Approximate values from a learned model (not simulated directly).

Task: estimate the ML-DFT-r2SCAN result for Os2Ge3 (space group P-4c2).
Answer: bulk modulus B 197 GPa

Q: What does ML-DFT-r2SCAN give for Cu3Ga7La3Pt (space group No. 143)?
A: The bulk modulus B is 88 GPa.

Task: estimate the ML-r2SCAN+rVV10 with HSE06 band edges result for an Y vacancy defect in LaSe3Y (space group No. 63) (at the defect's most favorable μ limit) (remark: further charges may be stable).
Answer: defect formation energy at mid-gap 2.08 eV

Q: What does ML-r2SCAN+rVV10 give for B26Br2CuH26N6O2S2 (space group No. 2)?
A: The E_form is -0.33 eV/atom.

Q: What does ML-DFT-r2SCAN give for the MgPdSr6(100) surface (space group No. 38)?
A: The work function is 2.59 eV.

Q: What does ML-r2SCAN+rVV10 with HSE06 band edges give for Mo incorporated on the As sublattice in arsenic(III) sulfide (space group No. 14) (at the defect's most favorable μ limit) (remark: further charges may be stable)?
A: The defect formation energy at mid-gap is 2.92 eV.

Q: What does an ML model of the study of adsorption in HSE06 (starting from r2SCAN+rVV10's structures) give for the (100) surface of Ni4Sn3Si (space group P21/m)?
A: The adsorption energy E_ads of H at the HSE06 level is -0.31 eV.

Task: estimate the ML-r2SCAN with hybrid band edges result for Mg0.6Hf0.4O1.4 in contact with Si (remark: a learned potential made the glass; this method failed a lab check).
Answer: conduction-edge offset (Mg0.6Hf0.4O1.4 relative to Si) 1.61 eV